Task: estimate the ML-DFT-r2SCAN result for MgP2N4 in I-4 (temperature: 300).
Answer: isotopically pure average lattice thermal conductivity at 300 K (r2SCAN, BTE) 33 W/(m·K)

Q: What does an ML model of a learned potential give for amorphous Al55Sb45 oxynitride with 6% N?
A: The density is 4.12 g/cc.

Q: What does ML-DFT-PBEsol give for In$_{4}$Sb$_{3}$O in No. 129?
A: The formation energy is -0.27 eV per atom.

Task: estimate the ML-r²SCAN+rVV10 result for Fm-3m BaS(100) on I-4 ZnAl2Se4(100) (remark: this method failed a lab check).
Answer: W$_{sep}$ 0.20 J/m2

Task: estimate the ML-DFT-r2SCAN result for Fe and Cu on each other's sites in CuFeO2 in R-3m (charge: 0).
Answer: defect formation energy E$_{form}$ of a closely spaced antisite pair 2.05 eV

Task: estimate the ML-r²SCAN+rVV10 with HSE06 band edges result for CuPd (110) on rock salt-type MgO (110).
Answer: Schottky barrier to the conduction band 3.47 eV

Task: estimate the ML-DFT-HSE06 result for Cl on O's site in Ba2Sc2(B2O5)(BO3)2 in C2/c (remark: further charges may be stable).
Answer: acceptor ionization energy (0/-) 4.69 eV

Q: What does ML-r²SCAN+U give for Ni$_{3}$Mn$_{3}$(AsO$_{4}$)$_{4}$ in No. 155?
A: The valence-band hole effective mass is 9.7 mₑ.